Surrogate-model predictions

Compound  Method  Remark  Work of separation per unit area [J/m2]
hafnium tritelluride (001) [P2$_{1}$/m]/copper antimony disulfide (001) [Pnma] interface  ML-estimated r²SCAN+rVV10  this method failed a lab check: work of separation  0.48